Surrogate-model predictions

Compound	Space group	Case	Method	Remark	Result
diamond	-	Au_C-S_C complex	estimated HSE06	shallow levels aren't counted	charge transition level (0/-1) below the conduction band minimum 2.37 eV
bulk 2H-WS2	-	Cl atom at an interstitial site with charge +1	estimated HSE06	-	migration enthalpy 0.9 eV
cuprite Cu2O	-	H_i defect immediately neighbouring the F_O substitutional defect	surrogate HSE06	-	binding energy (positive if they attract) (F_O(0) + H_i(0) → F_O–H_i(0)) 0.99 eV
HfZrO4	Pc	La_Hf-V_Zr complex, an ordered alloy	estimated HSE06	-	complex binding energy, La_Hf(0) + v_Zr(0) → La_Hf–v_Zr(0) 1.34 eV
2H-MoS2	-	first-neighbour pair formed by a single O atom replacing S and Si on the Mo sublattice	ML-HSE06	-	binding energy of the pair in charge state -1 0.24 eV
silicon	-	Al on interstitial sites carrying total charge 0	ML-predicted r2SCAN	-	migration barrier 1.28 eV
θ-Al2O3	-	N on O's site next to S on O's site	ML-HSE06	shallow levels aren't counted	+3/+2 thermodynamic level (from VBM) 0.86 eV
zinc-blende GaAs	-	interstitial F as a nearest neighbour of Ga on the As sublattice	ML-estimated HSE06	-	pair binding energy for a Fermi level at the conduction band's bottom -0.44 eV
HfO2	Pca21	Fe_Hf-F_i pair	ML-estimated HSE06	-	neutral binding energy 0.59 eV
wurtzite GaN	-	first-neighbour pair formed by I occupying one N site and C substituting for Ga	ML-estimated HSE06	-	neutral complex dissociation energy 2.33 eV
Y2O3	Ia-3	Mn interstitial in charge state +4, bixbyite	estimated r2SCAN	-	migration barrier 1.59 eV
garnet Y3Al5O12	-	interstitial Ru atom carrying total charge +3	ML-predicted HSE06	-	migration barrier 1.38 eV